# ML estimates for possibly hypothetical materials

ML-r²SCAN+rVV10 run on trigonal BeB₂S₄ in P321, No. 150 finished: hole mass = 0.9 m_e
ML-DFT-r2SCAN run on triclinic Bi₆ZnO₄(PO₄)₄ in P1̄, No. 2 finished: hole mass = 5 m_e
ML-r²SCAN+rVV10 run on RbAcH15C8N7 in P4/n finished: hole mass = 5 m_e
ML-DFT-r2SCAN run on tetragonal Cu₂CdGeS₄ in I4̄2m, No. 121 finished: hole mass = 0.9 m_e
ML-r²SCAN+rVV10 run on monoclinic KCeH₅ in C2/c, No. 15 finished: hole mass = 2.8 m_e
ML-DFT-r2SCAN run on monoclinic Ba₆Sc₂Ga₄O₁₅ in P2/c, No. 13 finished: hole mass = 6 m_e
ML-DFT-r2SCAN run on orthorhombic LiCd₂H₃IF in Fmm2, No. 42 finished: hole mass = 1.0 m_e
ML-DFT-r2SCAN run on KAlTaO3F3 in I212121 finished: hole mass = 3 m_e
ML-r²SCAN+rVV10 run on As6MnSe10 in R-3m finished: hole mass = 0.7 m_e
ML-DFT-r2SCAN run on monoclinic Sr₂LaScO₅ in C2, No. 5 finished: hole mass = 2.9 m_e
ML-r²SCAN+rVV10 run on KNa2BiI6 in C2 finished: hole mass = 4 m_e
ML-r²SCAN+rVV10 run on monoclinic C₁₇H₁₇BrO₅ in P2₁, No. 4 finished: hole mass = 12 m_e
ML-r²SCAN, without spin-orbit coupling, averaged at 300 K run on tetragonal MgIn₂SnN₄ in I4̄2m, No. 121 finished: mean hole mass = 1.2 mₑ
ML-DFT-r2SCAN run on monoclinic CsC₂AsH₆S₂ in C2/c, No. 15 finished: hole mass = 5 m_e
ML-r²SCAN+rVV10 run on monoclinic K₃SmSn₂S₈ in C2/c, No. 15 finished: hole mass = 2.2 m_e
ML-r²SCAN+rVV10 run on monoclinic C₇H₅NO₅Pb in P2₁/c, No. 14 finished: hole mass = 4 m_e